Rough figures, taken from calculations and perturbed at random

approximate HSE06 gives interstitial Sb atoms in the -1 charge state in BeO (wurtzite) a kinetic barrier to long-range diffusion (within the (0 0 1) plane) of 1.44 eV.
approximate r2SCAN gives substitutional Pd on the Ir sublattice diffusing with a Ir vacancy in Ir [Fm-3m] (fcc) a hopping barrier for long-range diffusion (in all three dimensions) of 2.65 eV.
approximate r2SCAN predicts that the +3 state of Sb on interstitial sites in 3C-SiC (remark: r2SCAN's barrier changed by -0.59 eV from the smaller supercell to the larger, so it may not be converged in the cell's size; In r2SCAN a form with the displaced host atom further from the guest, or the host further rearranged, lies up to 0.5 eV below the lowest compact form) has a hopping barrier for long-range diffusion (in all three dimensions) of 3.18 eV.
approximate r2SCAN predicts that Si migration by the interstitial mechanism in YF3 [Pnma] (orthorhombic, charge 0) has a kinetic barrier to long-range diffusion (along [0 1 0]) of 0.04 eV.
approximate r2SCAN predicts that vacancy-mediated Ta_Cu (V_Cu partner) in Cu (fcc) has a kinetic barrier to long-range diffusion (in all three dimensions) of 0.94 eV.
approximate HSE06 gives interstitially diffusing P in charge state -1 in BAs [F-43m] (zinc-blende) a migration energy (in all three dimensions) of 1.28 eV.
approximate HSE06 predicts that Na interstitial with charge +1 in MoS2 (bulk 2H) (remark: r2SCAN's barrier changed by -0.16 eV from the smaller supercell to the larger, so it may not be converged in the cell's size) has a diffusion barrier (within the (0 0 1) plane) of 1.2 eV.
approximate HSE06 predicts that migration of interstitial Mg in TiO2 [P42/mnm] (rutile, charge +2) has a migration energy (along [0 0 1]) of 0.22 eV.